Compound	Functional	Remark	Formation energy [eV/atom]
non-crystalline silicon zirconium bismuth oxide (Si0.59Zr0.36Bi0.05O1.975)	ML-r2SCAN+rVV10	a learned potential made the glass	-3.12
non-crystalline aluminum silicon lanthanum oxide (Al0.44Si0.36La0.2O1.68)	ML-r2SCAN+rVV10	a learned potential made the glass	-3.25
non-crystalline scandium silicon tantalum oxide (Sc0.36Si0.33Ta0.31O1.975)	ML-r2SCAN+rVV10	a learned potential made the glass	-3.25
amorphous Si51Na26Yb23 oxide	ML-r2SCAN+rVV10	a learned potential made the glass	-3.00
a-W7Ni3	ML-r2SCAN	a learned potential made the glass	0.30
a-Ni-La-P (27 at.% La and 6 at.% P, balance Ni)	ML-r2SCAN	a learned potential made the glass	-0.33
amorphous Si40B34Fe26 oxide	ML-r2SCAN+rVV10	a learned potential made the glass	-2.65
non-crystalline Se-Ge-S (45 at.% Ge and 3 at.% S, balance Se)	ML-r2SCAN+rVV10	a learned potential made the glass	-0.16
non-crystalline S-Ge-Sb-In (26 at.% Ge, 25 at.% Sb and 16 at.% In, balance S)	ML-r2SCAN+rVV10	a learned potential made the glass	-0.16
a-Zr-As (11 at.% As, balance Zr)	ML-r2SCAN+rVV10	a learned potential made the glass	-0.22
amorphous Sb42Al18Te40	ML-r2SCAN+rVV10	a learned potential made the glass	-0.12
non-crystalline Ga-Te-P (25 at.% Te and 24 at.% P, balance Ga)	ML-r2SCAN+rVV10	a learned potential made the glass	-0.26
non-crystalline Se-Ge-As (26 at.% Ge and 10 at.% As, balance Se)	ML-r2SCAN+rVV10	a learned potential made the glass	-0.16
non-crystalline Hf31.9Si2.6Al3O39.9N22.5	ML-r2SCAN+rVV10	a learned potential made the glass	-2.88
non-crystalline zinc tin gallium oxide (Zn0.36Sn0.34Ga0.3O1.49)	ML-r2SCAN+rVV10	a learned potential made the glass	-1.77
non-crystalline C:H (61 at.% H, 2.630 g/cm3)	ML-r2SCAN+rVV10	a learned potential made the glass	0.10